Machine-learning estimates, not calculations

Q: What does surrogate r2SCAN+rVV10 give for R3c lithium niobate (11-20) with a Cmcm yttrium monosilicide (010) overlayer (remark: this method failed a lab check: work of separation)?
A: The interface separation energy is 1.62 J/m².

Task: estimate the surrogate r2SCAN+rVV10 result for P63/mmc trititanium aluminide (0001) with a P-3m1 platinum diselenide (0001) overlayer.
Answer: interface separation energy 2.05 J/m²

Q: What does surrogate r2SCAN+rVV10 give for Fd-3m LaRh2(100) on Fm-3m ScAs(100)?
A: The interface separation energy is 2.44 J/m².

Task: estimate the surrogate r2SCAN+rVV10 result for P42/mnm IrO2(100) on R-3m AgInO2(11-20) (remark: this method failed a lab check: work of separation).
Answer: interface separation energy 1.79 J/m²

Task: estimate the surrogate r2SCAN+rVV10 result for Pm-3m barium zirconate (110) with a P6/mmm yttrium disilicide (10-10) overlayer (remark: this method failed a lab check: work of separation).
Answer: interface separation energy 1.08 J/m²

Q: What does surrogate r2SCAN+rVV10 give for Cmcm YGe(001) with a Fd-3m LaMg2(111) overlayer?
A: The interface separation energy is 1.71 J/m².

Q: What does surrogate r2SCAN+rVV10 give for Im-3m tungsten(110) with a C2/c Cu6Sn5(001) overlayer?
A: The interface separation energy is 3.44 J/m².

Task: estimate the surrogate r2SCAN+rVV10 result for I4/mcm cobalt distannide (110) with an I4/mmm Gd2BiO2(001) overlayer.
Answer: interface separation energy 2.22 J/m²

Q: What does surrogate r2SCAN+rVV10 give for P63/mmc NiAs(10-10) on P63mc ZnO(11-20) (remark: this method failed a lab check: work of separation)?
A: The interface separation energy is 0.75 J/m².

Q: What does surrogate r2SCAN+rVV10 give for Pnma Cr3C2(100) on P-3m1 Ag2F(10-10)?
A: The interface separation energy is 2.77 J/m².

Q: What does surrogate r2SCAN+rVV10 give for Fd-3m LaRh2(111) on Fm-3m SnTe(111) (remark: this method failed a lab check: work of separation)?
A: The interface separation energy is 2.89 J/m².

Q: What does surrogate r2SCAN+rVV10 give for Im-3m lithium(111) with an I4/mmm SrGa4(101) overlayer?
A: The interface separation energy is 2.08 J/m².

Task: estimate the surrogate r2SCAN+rVV10 result for a CuPd(110) coating on tantalum carbide (001) (remark: this method has passed no lab check, and failed one on pairs that react).
Answer: work of interfacial separation per unit area 2.81 J/m²

Task: estimate the surrogate r2SCAN+rVV10 result for RuAl(110) on Pb-ended PbTiO3(100) (tetragonal perovskite structure) (remark: this method failed a lab check: a work of adhesion's change between two substrates).
Answer: work of interfacial separation per unit area 1.23 J/m²

Task: estimate the surrogate r2SCAN+rVV10 result for Cmcm SrSn(010) with a Pm-3m TiRu(111) overlayer.
Answer: interface separation energy 1.99 J/m²

Task: estimate the surrogate r2SCAN+rVV10 result for R-3c calcium carbonate (10-11) with a R-3m RbLuSe2(10-14) overlayer.
Answer: interface separation energy 0.64 J/m²